Properties predicted by machine learning for real and hypothetical materials (not simulated directly):

ML-r2SCAN run on BaCa₃Au (space group Pm-3m, no. 221) finished: elastic modulus c44 = 13.3 GPa